Surrogate-model predictions for real and hypothetical materials (not first-principles results)

Pa2Ni5B4 [C2/m] was studied in ML-r²SCAN, where its electronic DOS at the Fermi energy equals 0.620 per eV per atom. Ti2GaGe2 [P4/mbm] was studied in ML-r²SCAN, where its electronic DOS at the Fermi energy equals 0.552 per eV per atom. Ag3Ca4Si [Pmm2, No. 25] was studied in ML-r²SCAN, where its electronic DOS at the Fermi energy equals 0.543 per eV per atom. Ce6MoO12 [R-3, No. 148] was studied in ML-r²SCAN+U, where its electronic DOS at the Fermi energy equals 0.99 per eV per atom. SnTi19 [P4/m, No. 83] was studied in ML-r²SCAN, where its electronic DOS at the Fermi energy equals 1.04 per eV per atom. Within ML-r²SCAN, MgAu15Bi4 [P4/mmm] is found to have an electronic DOS at the Fermi energy of 0.336 per eV per atom. Zr2N [P42/mnm] was studied in ML-r²SCAN, where its electronic DOS at the Fermi energy equals 0.461 per eV per atom. Within ML-r²SCAN, Ba4GaSb [Pnma, No. 62] is found to have an electronic DOS at the Fermi energy of 0.138 per eV per atom. La4Sn2Pd8Pt3Au6 [P-4m2] was studied in ML-r²SCAN, where its electronic DOS at the Fermi energy equals 0.347 per eV per atom. Pd6RhSb [P4/mmm, No. 123] was studied in ML-r²SCAN, where its electronic DOS at the Fermi energy equals 0.89 per eV per atom. Ti3MoMn [Cmcm] was studied in ML-r²SCAN, where its electronic DOS at the Fermi energy equals 0.96 per eV per atom. Within ML-r²SCAN, ScFeRuAs2 [I-4m2] is found to have an electronic DOS at the Fermi energy of 0.526 per eV per atom. La5Y3Se8 [R-3m] was studied in ML-r²SCAN+rVV10, where its electronic DOS at the Fermi energy equals 0.552 per eV per atom. Within ML-r²SCAN, Cu2Ga3Mn7 [Immm, No. 71] is found to have an electronic DOS at the Fermi energy of 0.502 per eV per atom. Within ML-r²SCAN+rVV10, GeLa4SbTe6 [I-42d, No. 122] is found to have an electronic DOS at the Fermi energy of 0.246 per eV per atom. Within ML-r²SCAN, Au7Ge3Hf4Pd26 [P21, No. 4] is found to have an electronic DOS at the Fermi energy of 0.294 per eV per atom. AlY7 [Fm-3m, No. 225] was studied in ML-r²SCAN, where its electronic DOS at the Fermi energy equals 0.92 per eV per atom. Within ML-r²SCAN, Mg14CoSb [P-6m2] is found to have an electronic DOS at the Fermi energy of 0.393 per eV per atom. Within ML-r²SCAN, Sb2ZnZr [Amm2, No. 38] is found to have an electronic DOS at the Fermi energy of 0.407 per eV per atom. CTi2W4 [Fd-3m, No. 227] was studied in ML-r²SCAN, where its electronic DOS at the Fermi energy equals 0.456 per eV per atom. Within ML-r²SCAN, CuMn4O4 [Pmma, No. 51] is found to have an electronic DOS at the Fermi energy of 0.113 per eV per atom. GdHfMoNb5Sc14 [P4/mmm, No. 123] was studied in ML-r²SCAN, where its electronic DOS at the Fermi energy equals 1.02 per eV per atom. CrIrPt14 [P4/mmm, No. 123] was studied in ML-r²SCAN, where its electronic DOS at the Fermi energy equals 1.42 per eV per atom. Ga16Mg17Pd4Ru [Pm, No. 6] was studied in ML-r²SCAN, where its electronic DOS at the Fermi energy equals 0.292 per eV per atom.